These calculated values have been blurred a little, so none is exact

compound & symmetry & system & theory & remark & result \\
\hline
alpha-quartz SiO2 & P3221 & C on Si's site next to interstitial O & approximate HSE06 & C_Si–O_i(-2) is lower with its parts further apart & binding energy E$_b$ (positive if bound) for $\mathrm{C_{Si}}$[0] + $\mathrm{O_{i}}$[2-] → ($\mathrm{C_{Si}}$–$\mathrm{O_{i}}$)[2-] 0.13 eV \\
wurtzite gallium nitride & - & silicon dopant on a gallium site complexed with a germanium dopant on a gallium site & approximate HSE06 & - & binding energy E$_b$ (positive if bound) for $\mathrm{Ge_{Ga}}$[1+] + $\mathrm{Si_{Ga}}$[1+] → ($\mathrm{Ge_{Ga}}$–$\mathrm{Si_{Ga}}$)[2+] -0.64 eV \\